Surrogate-model predictions for real and hypothetical materials:

rhombohedral Mg₂ZnCd₃S₆ (space group #146) by ML-r²SCAN → vibrational Helmholtz energy A_vib at 200 K 15.2 meV atom⁻¹
FeRh (100) on an In₅C₃N (0001) [P6₃/mmc] substrate by ML-r2SCAN+rVV10 → shortest interatomic distance across the interface 2.22 Å
tetragonal BaSc₂MnSe₅ (space group #140) by ML-r²SCAN → vibrational Helmholtz energy A_vib at 1000 K -450 meV atom⁻¹
tetragonal V₄Mn₅Si (space group #123) by ML-r²SCAN → elastic constant C12 43 GPa